Within ML-r2SCAN, Ba₃In₉Pd₄Rh intermetallic (space group P6̄, #174) is found to have a modulus of elasticity in shear of 22 GPa.
A neutral vacancy on the oxygen sublattice in PbZnB₂O₅ (space group C2, #5) (O-rich chemical potentials) was studied in ML-r2SCAN, where its energy of formation equals 5.2 eV.
Ti6V3Co2Cu3N4 (space group P1) was studied in ML-r2SCAN, where its compression modulus equals 201 GPa.
Ga16Ni3Pd6Ru3 (space group Pm) was studied in ML-r2SCAN, where its Drude plasma energy ħΩ_p equals 3.6 eV.
a Hf₃Te₂(001) [I4/mmm]/Ta₃N₅(001) [Cmcm] Schottky contact was studied in ML-r²SCAN+rVV10 with HSE06 band edges (remark: this method failed a lab check), where its n-type Schottky barrier equals 1.4 eV.
Within ML-HSE06, SrReH₉ (strontium rhenium hydride) (space group P6₃/mmc, #194) is found to have an estimated energy gap of 4.9 eV.
Within ML-r2SCAN, an isolated Bi solute atom in fcc Pd is found to have a ΔH_sol (elemental solute reference) of -1.0 eV.
Within ML-r²SCAN with HSE06 band edges, cadmium on the sodium site in Na₁₄Cd₂O₉ (sodium cadmium oxide) (space group P3̄, #147) (at the defect's most favorable μ limit) (remark: further charges may be stable) is found to have a midgap formation energy of -0.2 eV.
Within ML-r2SCAN, the (010) surface plane of CuGa₂Si₂ (copper gallium silicide) (space group P2/c, #13) is found to have a γ_surf of 0.9 J/m^2.
Within ML-PBEsol, In₂B₂N (space group R3̄m, #166) is found to have a bulk resistivity at room temperature of 10 μΩ·cm.
CaLaBi₂AuO (space group Pm, #6) was studied in ML-r²SCAN+rVV10, where its E_form equals -1.6 eV per atom.
Within ML-r2SCAN, Dy3Y2S7 (space group C2/m) is found to have an E_form of -2.4 eV per atom.
Within ML-RPBE, V₇Cr₂Ga₃CoIr₃ (150) (space group Imm2, #44) is found to have a RPBE adsorption energy of NH₂ of -1.0 eV.
Within ML-r²SCAN with HSE06's shift, amorphous Ta58Bi31Cu11 oxide (remark: a learned potential made the glass; this method failed a lab check) is found to have an estimated Eg (Tauc) of 4.1 eV.
Within ML-r2SCAN, the (041) surface of TiReO4 (space group Cmmm) is found to have a γ_surf of 1.4 J/m^2.
Within ML-r²SCAN+rVV10, the interchange of one Ge atom and one Bi atom in GeBi₂TeS₃ (space group P1̄, #2) (charge: 0) is found to have an energy cost of swapping two nearby atoms of 0.8 eV.